ML-r2SCAN+rVV10 gives Si-Y-Zr-O-N glass (cation ratio Si:Y:Zr = 53:33:14, N/(N+O) = 0.66) (remark: a learned potential made the glass) a formation energy of -2.1 eV/atom.
ML-r2SCAN+rVV10 gives InZnAlOx glass (In:Zn:Al = 93:5:2) (remark: a learned potential made the glass) a formation energy of -1.8 eV/atom.
ML-r2SCAN+rVV10 predicts that Sn0.7Si0.18Zn0.12Ox glass (remark: a learned potential made the glass) has a formation energy of -1.9 eV/atom.
ML-r2SCAN+rVV10 predicts that Si-Al-O-N glass (cation ratio Si:Al = 53:47, N/(N+O) = 0.5) (remark: a learned potential made the glass) has a formation energy of -2.1 eV/atom.